Estimates, from a fitted model

Columns: ML-estimated average volume per atom [Å³]; ML-estimated Debye characteristic temperature [K]; ML-estimated Young's modulus [GPa]
Cu2PH2OF, 11.56, 270, 43.0
Si20H14CdN4O8, 15.06, 370, 46.3
Ba3Li5La6SbO17, 14.34, 380, 131
Pmmn La(Si2Ni)3, 14.97, 510, 204
C11F12S3, 13.72, 190, 9.9
Yb4Al23Co6, 16.11, 450, 172
Ti6PH5PbO3, 10.51, 450, 159
HBa3MoO6, 16.14, 260, 67